Machine-learning estimates, not calculations

Formula	Space group	System	Functional	Remark	Result
zinc-blende InP	F-43m	As on In's site next to Sn on In's site	estimated HSE06	-	complex binding energy, As_In(+2) + Sn_In(+1) → As_In–Sn_In(+3) -0.55 eV
rutile SnO2	-	1NN complex of the Y_Sn substitutional defect with Lu occupying one Sn site	surrogate HSE06	-	pair binding energy for a Fermi level at mid-gap -0.3 eV
β-Ga2O3	-	Ag on Ga's site next to Cl on O's site	estimated HSE06	-	energy gain upon Ag_Ga(-1) + Cl_O(+1) → Ag_Ga–Cl_O(0) 1.09 eV
molybdenite (MoS2)	P63/mmc	nearest-neighbor pair of a S atom at an interstitial site and substitutional Ti on the Mo sublattice	ML-estimated HSE06	-	pair binding energy at total charge +1 1.88 eV
monoclinic HfO2	P21/c	Fe_i defect in the first coordination shell of an interstitial Co atom	surrogate HSE06	-	energy gain upon Co_i(+2) + Fe_i(+3) → Co_i–Fe_i(+5) -1.15 eV
germanium	-	Cl_i-Li_i pair	ML-estimated HSE06	-	fixed-charge binding energy for Cl_i(0) + Li_i(+1) → Cl_i–Li_i(+1) 0.29 eV
SiC	P63mc	Cl on C moving with a neighbouring V_C carrying total charge 0, 4H	surrogate r2SCAN	-	long-range migration barrier 3.54 eV
wurtzite GaN	P63mc	Ca on Ga's site next to La on Ga's site	ML-HSE06	-	binding energy (positive if they attract) (Ca_Ga(-1) + La_Ga(0) → Ca_Ga–La_Ga(-1)) -0.03 eV
baddeleyite (ZrO2)	-	Ba on the Zr sublattice directly beside the Y-on-Zr substitution	ML-HSE06	shallow levels aren't counted	transition level for +1/0 relative to the VBM 0.48 eV
wurtzite AlN	P63mc	Cl substituting for N paired with one As atom in place of a host N atom at nearest-neighbour distance	ML-HSE06	shallow levels aren't counted	energy of the +4/+3 transition above the valence band top 0 eV
quartz (SiO2)	P3221	nearest-neighbour pair of the Nb_Si substitutional defect and the Te-on-O substitution	ML-HSE06	-	binding energy, neutral complex from neutral partners 1.11 eV
α-Al2O3	R-3c	yttrium replacing an aluminum atom paired with zirconium at an aluminum site	ML-predicted HSE06	-	binding energy (positive if they attract) (between neutral defects) 0.36 eV
zinc-blende GaAs	F-43m	interstitial Ni atom as a nearest neighbour of interstitial H	ML-predicted HSE06	-	Fermi-level-dependent binding energy at the conduction band's bottom 0.56 eV
h-BN	P63/mmc	first-neighbour pair formed by one Cu atom in an interstitial position and one B atom in place of a host N atom	ML-estimated HSE06	-	binding energy (positive if they attract) (B_N(0) + Cu_i(+2) → B_N–Cu_i(+2)) 1.43 eV
TaC	Fm-3m	Ni_C–V_C complex, rock-salt	estimated r2SCAN	-	energy barrier for diffusion (excluding formation) 4.03 eV
rock-salt MgO	-	S on O's site next to Ti on Mg's site	estimated HSE06	-	binding energy of the neutral pair 0.45 eV
zircon, ZrSiO4	-	magnesium in place of one zirconium atom paired with a hydrogen atom at an interstitial site	ML-HSE06	shallow levels aren't counted	-1/-3 level, VBM-referenced 5.76 eV
HfZrO4	Pc	Zn in place of one Hf atom beside substitutional Re on the Zr sublattice, an ordered alloy	surrogate HSE06	-	binding energy of the neutral pair 5.15 eV
TiO2	P42/mnm	interstitially diffusing Mo in charge state +4, rutile	estimated r2SCAN	-	diffusion barrier 1.61 eV
C-type Y2O3	-	Ta on Y's site next to interstitial Be	ML-predicted HSE06	-	binding energy of the -2 complex 0.9 eV
rhombohedral LiTaO3	-	Ga on interstitial sites in the +3 charge state	ML-r2SCAN	-	migration barrier 1.94 eV
diamond cubic Si	Fd-3m	interstitial C next to interstitial Cr	ML-estimated HSE06	-	energy lowering upon pairing, C_i(0) + Cr_i(+1) → C_i–Cr_i(+1) 1.31 eV
rhombohedral LaAlO3	-	Re_La substitutional defect paired with the Be-on-Al substitution at nearest-neighbour distance	ML-estimated HSE06	-	pair binding energy (Be_Al(-1) + Re_La(-1) → Be_Al–Re_La(-2)) 0.04 eV
bixbyite In2O3	-	Ge_In substitutional defect and Nb occupying one In site on neighbouring sites	ML-estimated HSE06	-	E_B (neutral) -0.48 eV